Machine-learning estimates, not calculations

rutile GeO2, Ag_Ge-N_O complex by ML-predicted HSE06 (remark: shallow levels aren't counted) → (+4/+2) level measured from the valence band maximum 0.54 eV